Approximate values from a learned model for real and hypothetical materials

orthorhombic CdBe$_{2}$Se$_{3}$ (Fdd2, no. 43), cadmium-site lithium | an ML model of the study of a defect (r2SCAN, against HSE06's band edges, with one trapped carrier's self-interaction removed) (remark: further charges may be stable) | ΔH$_{f}$ of the defect at E$_{F}$ = E$_{VBM}$ + E$_{g}$/2 in its most favorable growth limit -0.53 eV